Estimated by a model fitted to DFT

surrogate r²SCAN+rVV10 run on Immm V3B4(112) on Fddd RuAl2(001) (remark: this method failed a lab check: work of separation) finished: work of separation = 3.73 J/m²
surrogate r²SCAN+rVV10 run on ThNi2 (10-10) (P6/mmm) covered by Ti3AlC (110) (Pm-3m) finished: work of separation = 5.35 J/m²
surrogate r²SCAN+rVV10 run on RbHoS2 (10-14) (R-3m) covered by Hf5Si3 (10-11) (P63/mcm) (remark: this method failed a lab check: work of separation) finished: work of separation = 1.46 J/m²
surrogate r²SCAN+rVV10 run on Ni (001)/Zr-terminated Zr2SnC (0001) (211 MAX type) interface (remark: this method has passed no lab check, and failed one on pairs that react) finished: work of separation = 4.85 J/m²
surrogate r²SCAN+rVV10 run on P-3m1 Li2CeP2(0001) on Pnma BaCu2Se2(100) finished: work of separation = 1.17 J/m²
surrogate r²SCAN+rVV10 run on K2PtCl4 (001) (P4/mmm) covered by InBi (001) (P4/nmm) (remark: this method failed a lab check: work of separation) finished: work of separation = 0.26 J/m²
surrogate r²SCAN+rVV10 run on K (110)/TiSi-terminated Ti5Si3 (0001) (Mn5Si3 type) interface (remark: this method has passed no lab check, and failed one on pairs that react) finished: work of separation = 0.97 J/m²
surrogate r²SCAN+rVV10 run on LaAsTe (001) (Pnma) covered by MgS (100) (Fm-3m) finished: work of separation = 0.58 J/m²
surrogate r²SCAN+rVV10 run on HfSe3 (001) (P21/m) covered by GaP (110) (F-43m) finished: work of separation = 0.35 J/m²
surrogate r²SCAN+rVV10 run on Ba3As2O8 (0001) (R-3m) covered by TiAlN2 (001) (P4/mmm) [rock salt (100)] (remark: this method failed a lab check: work of separation) finished: work of separation = 0.75 J/m²
surrogate r²SCAN+rVV10 run on InPO4 (011) (Cmcm) covered by HfS3 (001) (P21/m) finished: work of separation = 0.24 J/m²
surrogate r²SCAN+rVV10 run on Zr5Te4 (110) (I4/m) covered by SrSn (001) (Cmcm) finished: work of separation = 0.8 J/m²
surrogate r²SCAN+rVV10 run on Fm-3m Ag(110) on I-42m Ag2BaGeS4(110) (remark: this method failed a lab check: work of separation) finished: work of separation = 1.27 J/m²
surrogate r²SCAN+rVV10 run on CaGa2As2 (10-14) (R-3m) covered by RuAl2 (001) (Fddd) finished: work of separation = 1.45 J/m²
surrogate r²SCAN+rVV10 run on I4/mmm Gd2BiO2(103) on P63/mmc NbSe2(0001) finished: work of separation = 1.05 J/m²
surrogate r²SCAN+rVV10 run on P63/mmc Ti3AlC2(0001) on F-43m SiC(111)B (remark: this method failed a lab check: work of separation) finished: work of separation = 6.25 J/m²
surrogate r²SCAN+rVV10 run on R3c BiAlO3(11-20) on P63mc GaN(10-10) finished: work of separation = 2.19 J/m²
surrogate r²SCAN+rVV10 run on LiI (111) (Fm-3m) covered by InSe (0001) (R3m) finished: work of separation = 0.29 J/m²
surrogate r²SCAN+rVV10 run on SrSb2O6 (10-12) (P-31m) covered by YSi2 (10-11) (P6/mmm) (remark: this method failed a lab check: work of separation) finished: work of separation = 1.52 J/m²
surrogate r²SCAN+rVV10 run on Pnnm Zr2Se(100) on P6/mmm YGa2(11-20) finished: work of separation = 1.71 J/m²
surrogate r²SCAN+rVV10 run on BiPO4 (0001) (P3121) covered by MgTe2O5 (010) (Pbcn) finished: work of separation = 0.96 J/m²
surrogate r²SCAN+rVV10 run on MoTe2 (0001) (P63/mmc) covered by LiO (10-12) (P63/mmc) finished: work of separation = 0.38 J/m²
surrogate r²SCAN+rVV10 run on Mg(0001) on Bi2O3(−101) (bismite structure) (remark: this method failed a lab check: a work of adhesion's change between two substrates) finished: work of separation = 1.1 J/m²
surrogate r²SCAN+rVV10 run on Ag4SiO4 (101) (P42/n) covered by SnSb2Te4 (0001) (R-3m) finished: work of separation = 0.77 J/m²